Surrogate-model predictions

Mo<sub>3</sub>B<sub>2</sub>(110) on a BaAg<sub>2</sub>(112) substrate
functional: ML-r2SCAN+rVV10
separation work: 2.6 J m-2

TbN(100) on a Ge<sub>2</sub>As<sub>2</sub>Te<sub>5</sub>(0001) substrate
functional: ML-r2SCAN+rVV10
separation work: 0.6 J m-2

Re(0001) on a RbAlF<sub>4</sub>(001) substrate
functional: ML-r2SCAN+rVV10
remark: this method failed a lab check: work of separation
separation work: 0.2 J m-2

Y<sub>2</sub>BiO<sub>2</sub>(101) on a TaN(11-20) [P-62m] substrate
functional: ML-r2SCAN+rVV10
separation work: 1.4 J m-2

Imm2 Cu2SnTe3(010) on P4/mmm FePt(100)
functional: ML-r2SCAN+rVV10
separation work: 2.2 J m-2

Pt<sub>2</sub>Si(101) on a MgMoO<sub>4</sub>(010) substrate
functional: ML-r2SCAN+rVV10
remark: this method failed a lab check: work of separation
separation work: 0.4 J m-2

Ir<sub>2</sub>P(100) on a Co<sub>2</sub>FeAl(100) substrate
functional: ML-r2SCAN+rVV10
separation work: 6.3 J m-2

Pd<sub>7</sub>Se<sub>2</sub>(001) on an orthorhombic CaSnO<sub>3</sub>(100) substrate
functional: ML-r2SCAN+rVV10
remark: this method failed a lab check: work of separation
separation work: 1.2 J m-2

CuGaS<sub>2</sub>(103) on a CaH<sub>2</sub>(001) substrate
functional: ML-r2SCAN+rVV10
separation work: 0.7 J m-2

TaO<sub>2</sub>(110) on a NaAlF<sub>4</sub>(010) substrate
functional: ML-r2SCAN+rVV10
remark: this method failed a lab check: work of separation
separation work: 0.4 J m-2

HfIr<sub>3</sub>(100) on a Cr<sub>3</sub>C<sub>2</sub>(001) substrate
functional: ML-r2SCAN+rVV10
separation work: 6.4 J m-2

TiH<sub>2</sub>(112) on a zinc-blende BN(110) substrate
functional: ML-r2SCAN+rVV10
remark: this method failed a lab check: work of separation
separation work: 1.5 J m-2

Nb(110) on a BN(0001) (layered boron nitride structure) substrate
functional: ML-r2SCAN+rVV10
remark: this method failed its lab check
ideal work of separation (W<sub>sep</sub>): 0.4 J m-2

CuGaS<sub>2</sub>(110) on a Rb<sub>2</sub>PbCl<sub>6</sub>(110) substrate
functional: ML-r2SCAN+rVV10
separation work: 0.4 J m-2

SrMg(100) on a Ti<sub>2</sub>C(110) substrate
functional: ML-r2SCAN+rVV10
separation work: 2.4 J m-2

LaSn<sub>3</sub>(100) on a BAs(111)B substrate
functional: ML-r2SCAN+rVV10
remark: this method failed a lab check: work of separation
separation work: 1.9 J m-2

TmIn<sub>3</sub>(110) on an YNi<sub>2</sub>(110) substrate
functional: ML-r2SCAN+rVV10
separation work: 2.9 J m-2

P4/mmm CuAu(101) on Pm-3m FeNi3(100)
functional: ML-r2SCAN+rVV10
separation work: 3.4 J m-2

Au(001) on a LaScO<sub>3</sub>(100) (orthorhombic perovskite type) substrate
functional: ML-r2SCAN+rVV10
remark: this method failed a lab check: a work of adhesion's change between two substrates
ideal work of separation (W<sub>sep</sub>): 1.1 J m-2

Pd(111) on a PdSi(011) (MnP type) substrate
functional: ML-r2SCAN+rVV10
remark: this method has passed no lab check, and failed one on pairs that react
ideal work of separation (W<sub>sep</sub>): 3.8 J m-2

I4/mcm Ta2Ni(211) on Pnma LaScO3(111)
functional: ML-r2SCAN+rVV10
remark: this method failed a lab check: work of separation
separation work: 2.4 J m-2

Ru(10-10) on a LiPd(10-11) substrate
functional: ML-r2SCAN+rVV10
separation work: 3.3 J m-2

ThTe(110) on a LaPt<sub>2</sub>(110) substrate
functional: ML-r2SCAN+rVV10
separation work: 2.8 J m-2

P4/mmm FePt(100) on Pnma Ru2Si(100)
functional: ML-r2SCAN+rVV10
separation work: 5.2 J m-2